ML-DFT-r2SCAN gives PtRh3Ga4 (space group Fmmm, orthorhombic) a reflectance at 450 nm of 45.6 %.
ML-DFT-r2SCAN gives Y9Zn24Ru2Pb10 (space group R-3m) a reflectance at 450 nm of 57.7 %.
ML-DFT-r2SCAN gives Y4ScCu (space group Pmmn, orthorhombic) a reflectance at 450 nm of 50.0 %.
ML-DFT-r2SCAN gives WAgAu (space group P4/nmm) a reflectance at 450 nm of 58.7 %.
ML-DFT-r2SCAN gives KPu5Mn3Sn6Au4 (space group Immm, orthorhombic) a reflectance at 450 nm of 46.7 %.
ML-DFT-r2SCAN predicts that DyCo2C2 (space group P-6m2, hexagonal) has a reflectance at 450 nm of 45.4 %.
ML-DFT-r2SCAN gives Sc3Ru4Rh (space group Pmmm, orthorhombic) a reflectance at 450 nm of 48.8 %.
ML-DFT-r2SCAN predicts that PdAuZn6 (space group Fmmm, orthorhombic) has a reflectance at 450 nm of 67.3 %.